# Learned estimates of DFT results for materials that may not exist (not calculations)

compound, space group, case, method, remark, result
PtGa2 on InAlAs2(001), -, -, ML-r2SCAN, -, γ_int 0.79 J/m²
monoclinic HfZrO₄(001) [ferroelectric hafnia (100)]/tetragonal TiAl₃(112) interface, -, -, ML-r2SCAN+rVV10, this method failed a lab check, W_sep 2.25 J/m²
RhSn₂/β-Ga₂O₃(100) Schottky junction, -, -, ML-r2SCAN with HSE06 band edges, this method failed a lab check, ΦBn 0.62 eV
rhombohedral Sc₃YC₂S₂, #166, (011̄8) surface, an ML model of the study of adsorption in HSE06+D4 (starting from r2SCAN's structures), -, adsorption energy of oxygen from HSE06 with the D4 dispersion correction -1.06 eV
monoclinic CoCuBi₂W₂O₁₂, #11, -, ML-r2SCAN+U, -, hole effective mass mh* 2.57 m₀
monoclinic Sr₂HgO₂Cl₂, #12, -, ML-HSEsol, -, ε∞ 3.24
LaTe/F-terminated diamond(110) Schottky junction, -, -, ML-r2SCAN with HSE06 band edges, this method failed a lab check, ΦBn 0.53 eV
orthorhombic NaGaTiO₄, #29, -, ML-r2SCAN+rVV10, -, average electron effective mass 3.2 m₀
orthorhombic Fr₄Pd₃F₁₀, #64, -, ML-r2SCAN, -, low-frequency dielectric constant 7.1
a-Ge₀.₁₈Sb₀.₁₇Se₀.₆₅, -, -, ML-r2SCAN+D3, a learned potential made the glass, formation energy per atom (ΔEf) -0.19 eV/atom
Rb3Ce2SbSe6, C2/m, -, ML-r2SCAN+rVV10, -, predicted energy band gap 0.90 eV
monoclinic Mn₄RhS₈, #12, "rhodium–sulfur anti-site defect pair, charge: 0", ML-r2SCAN+rVV10, -, antisite pair formation energy (nearby sites) 3.23 eV
"InAs/GaP₀.₃₁₂₅As₀.₆₈₇₅ heterojunction, strained to GaAs (110)", -, -, ML-HSE06 + SOC, this method failed a lab check, VBO (InAs relative to GaAs₀.₆₈₇₅P₀.₃₁₂₅) 0.53 eV
monoclinic C₁₃H₁₄O₅, #4, -, ML-r2SCAN+rVV10, -, hole effective mass mh* 10.3 m₀
triclinic CsTaWS₆, #2, -, ML-r2SCAN, without LO-TO splitting, highest optical phonon frequency at Γ 467 cm-1
Nb₃Os/ZnO(0001̄) Schottky junction, -, -, ML-r2SCAN, -, γ_int -1.30 J/m²